# ML estimates for known or invented materials (not calculations)

Within ML-r2SCAN+rVV10, CsKSb2Te4 in P-1, #2 is found to have a mean lattice thermal conductivity with one isotope of each element at 300 K by the Boltzmann equation in r2SCAN of 0.34 W/(m K).
KSr3TaO6 in P31m (at 300 K) was studied in ML-r2SCAN, where its isotopically pure lattice thermal conductivity equals 3.5 W/(m K).
SmBiO2Cl2 in P4mm, #99 was studied in ML-r2SCAN, where its mean lattice thermal conductivity with one isotope of each element at 300 K by the Boltzmann equation in r2SCAN equals 4.0 W/(m K).
Within ML-r2SCAN+rVV10, CdBe2Te3 in Cccm (at 300 K) is found to have an isotopically pure lattice thermal conductivity of 5.7 W/(m K).
ScPaSiRuO8 in P42nm (at 300 K) was studied in ML-r2SCAN, where its isotopically pure lattice thermal conductivity equals 8.6 W/(m K).
Within ML-r2SCAN, SrMg4Zn7As8 in Cm, #8 (temperature: 300) is found to have a mean lattice thermal conductivity with one isotope of each element at 300 K by the Boltzmann equation in r2SCAN of 1.32 W/(m K).
Within ML-r2SCAN, Zn4SiS6 in Cc, #9 (at 300 K) is found to have an isotopically pure lattice thermal conductivity of 6.8 W/(m K).
KGe3TaO9 in C2, #5 (at 300 K) was studied in ML-r2SCAN+U, where its isotopically pure lattice thermal conductivity equals 1.80 W/(m K).
Sr2Sc2Be4Si2Te11 in P1 (at 300 K) was studied in ML-r2SCAN+rVV10, where its isotopically pure lattice thermal conductivity equals 1.16 W/(m K).
La3Cd4InGe2O16 in Imm2, #44 (at 300 K) was studied in ML-r2SCAN, where its isotopically pure lattice thermal conductivity equals 1.17 W/(m K).
Na2MnGeS4 in I-4, #82 (temperature: 300) was studied in ML-r2SCAN+rVV10, where its mean lattice thermal conductivity with one isotope of each element at 300 K by the Boltzmann equation in r2SCAN equals 1.51 W/(m K).
K2ZnGeO4 in Pca21, #29 (at 300 K) was studied in ML-r2SCAN+U, where its isotopically pure lattice thermal conductivity equals 1.16 W/(m K).
Within ML-r2SCAN, Y7Zn3Ga3O18 in P-1, #2 (at 300 K) is found to have an isotopically pure lattice thermal conductivity of 4.0 W/(m K).
Within ML-r2SCAN, Sr4Ga4O11 in P1 is found to have a mean lattice thermal conductivity with one isotope of each element at 300 K by the Boltzmann equation in r2SCAN of 1.43 W/(m K).
Ba2ReN3 in P-1, #2 (at 300 K) was studied in ML-r2SCAN, where its isotopically pure lattice thermal conductivity equals 2.43 W/(m K).
Sn4Se9 in R3 (at 300 K) was studied in ML-r2SCAN+rVV10, where its isotopically pure lattice thermal conductivity equals 1.04 W/(m K).